Estimates, from a fitted model

Columns: ML-estimated thermal conductivity κ [W/(m K)]; ML-estimated melting point [kelvins]; ML-estimated formation enthalpy [eV atom⁻¹]; ML-estimated highest optical phonon frequency [cm⁻¹]; ML-estimated volume per atom [Å^3]
Tl9BiS6 is 0.419, 761, -0.35, 269, 27.7
Pt3GeN7 (P21/m) is 37.2, 1227, 0.31, 1080, 11.25
MgGeAs2 is 8.4, 1056, -0.34, 313, 24.3
CsGdGeS4 is 1.02, 1340, -1.5, 427, 27.5
Al0.61In0.39P is 16.9, 1656, -0.58, 442, 22.3
Na0.8Li1.2H2SO5 is 1.21, 706, -1.8, 2567, 10.66
Ba0.64Sr0.36SnO3 (Pnma) is 3.43, 2032, -2.6, 742, 13.66
Rb2CuSe2 is 0.78, 894, -0.9, 241, 31.7
Sr2Nb7GaGe3O24 is 1.66, 1598, -2.7, 932, 12.95
BiBrF8 is 0.67, 406, -1.5, 668, 16.02
Sr5Si2P6 is 1.90, 1679, -1.1, 487, 25.8
CsBiTe2 is 0.57, 1031, -0.63, 124, 40.3
Zn2Ge is 21.4, 789, -0.04, 188, 17.98
SrFPbCrS3 is 0.93, 1329, -1.6, 430, 21.1
V2LiInO7 is 2.56, 1212, -2.3, 988, 13.06
Li2.68As0.4Se0.32 (Fm-3m) is 6.8, 1246, -0.9, 425, 15.91